Estimates, from a fitted model

Columns: ML-estimated room-temperature thermal conductivity [W m⁻¹ K⁻¹]; ML-estimated heat of formation [eV/atom]; ML-estimated isotropic shear modulus [GPa]; ML-estimated θ_D [kelvin]
ZnAg2S2, 0.50 -0.42 20 205
SrCo₂P₆H₄O₁₄, 2.2 -1.95 22 382
Nd₂In₃Ag₃H₂O₈, 2.0 -1.78 37 307
Cs5PS4Cl2, 0.40 -1.52 6.1 131
Cu₃Sb₀.₉P₀.₁Se₃, 0.60 -0.23 12 166
AgSbO₂, 1.3 -0.99 18 208
Tm₂WO₆, 3.0 -3.28 77 408
Cs₂NiS₂, 1.0 -1.04 8 149
CrN₂ (chromium dinitride), 56 -0.38 250 1003
Se₃Tl₂ (Pnma), 0.54 -0.23 9 125
Sr2HfIrO6, 2.8 -2.77 56 376
ZrAg₂S₃, 0.50 -0.94 19 199
LaZnCrO, 3.5 -1.49 39 274
Cd₂Sr₃ZnAs₄, 1.3 -0.89 30 254
Zn0.82Mg0.18Se, 4.3 -0.98 25 266
CaHg2Sb2 (P-3m1), 1.1 -0.39 15 158